Surrogate-model predictions

Task: estimate the surrogate r2SCAN+rVV10 result for P6222 NbGe2(0001) on P-6m2 MoP(10-11).
Answer: work of separation 3.79 J/m2

Task: estimate the surrogate r2SCAN+rVV10 result for a NdTe(100)/Ti2C(100) junction.
Answer: work of separation 1.64 J/m2

Task: estimate the surrogate r2SCAN+rVV10 result for a Mo(110)/ZrC(001) stack (remark: this method has passed no lab check, and failed one on pairs that react).
Answer: work of separation 3.53 J/m2

Task: estimate the surrogate r2SCAN+rVV10 result for Pm-3m VIr3(110) on C2/c Y2MoO6(100) (remark: this method failed a lab check: work of separation).
Answer: work of separation 2.33 J/m2

Task: estimate the surrogate r2SCAN+rVV10 result for a t-ZrO2(100)/LuNbO4(010) junction.
Answer: work of separation 1.21 J/m2

Q: What does surrogate r2SCAN+rVV10 give for an Os(0001)/W5Si3(110) junction?
A: The work of separation is 5.95 J/m2.

Q: What does surrogate r2SCAN+rVV10 give for Y(0001) on YSi(010) (CrB structure) (remark: this method has passed no lab check, and failed one on pairs that react)?
A: The work of separation is 1.87 J/m2.

Q: What does surrogate r2SCAN+rVV10 give for a W2B(101)/PtSi(101) junction?
A: The work of separation is 3.92 J/m2.